These calculated values have been blurred a little, so none is exact.

For a tin gate on amorphous silica (remark: a learned potential made the glass; doubtful), approximate r²SCAN with HSE06 band edges gives the ΦBp as about 5.18 eV.
The value we adopt for the approximate r2SCAN highest saddle-point energy for solute jumps of diffusion of the C_O-Va_O complex in anatase TiO2 (neutral charge state) is 0.97 eV.
Approximate r²SCAN (VASP, relaxed, spin orbit: False) predicts the electron SBH shift for the indium dopant replacing germanium at site 3 of atomic plane 2 (coordinated by 2 Ge and 2 Si) at the interface between Si0.5Ge0.5 and amorphous Ti0.50(Si,Ge)0.50, sample 1 to be about 0.34 eV.
The entry for C on N's site next to interstitial H in wurtzite GaN (P63mc) records the approximate HSE06 E_bind for EF at midgap (> 0 is attractive) as 1.09 eV.
The approximate HSE06 value of the ε(0/−2) − Ev for a vacant La site neighboring Hf substituting for La in hexagonal La2O3 (#164) is 1.82 eV.
Q: What is the approximate HSE06 E_bind for neutral defects (> 0 is attractive) for Al on In's site next to Zn on In's site in bixbyite In2O3 (Ia-3)? A: about 0.1 eV.
We consider an Ir3Sr gate on amorphous silica (remark: a learned potential made the glass; doubtful), for which the approximate r²SCAN with HSE06 band edges ΦBp is about 6.28 eV.
For a vacant In site neighboring Cd substituting for In in InP (remark: Cd_In–v_In(0) can rearrange into a lower defect; the host may rearrange around Cd_In–v_In(0); Cd_In–v_In can rearrange into a lower defect; v_In(0) can rearrange into a lower defect; the host may rearrange around v_In(0); v_In can rearrange into a lower defect), the E_bind for neutral defects (> 0 is attractive) expected from approximate HSE06 is about 2.02 eV.
Note that the approximate PBE0 ε(−1/−2) − Ev for In substituting for Sn neighboring In substituting for Sn in rutile SnO2 is about 1.55 eV.
The approximate HSE06 E_bind for S_N^{+1} + Va_N^{-1} + 2 e⁻ → (S_N-Va_N)^{-2} (> 0 is attractive) for a vacant N site neighboring S substituting for N in BN (#216) (remark: S_N–v_N(-2) can rearrange into a lower defect; S_N–v_N(-2) has rearranged away from the named sites; S_N–v_N can rearrange into a lower defect; v_N can rearrange into a lower defect) is 3.5 eV.
Our approximate HSE06 estimate of the E_bind for neutral defects (> 0 is attractive) for Ge substituting for Y neighboring Al substituting for Y in C-type Y2O3 is 0.48 eV.
Note that the approximate r2SCAN lowest total energy found for defects 3.73 Å apart minus that of the nearest pair in the +1 charge state for F substituting for N neighboring Ca substituting for Ga in GaN is about 1.03 eV.
The predicted ε(+1/0) − Ev for Li substituting for Ga neighboring C substituting for Ga in GaN, using approximate HSE06, is 0.93 eV.
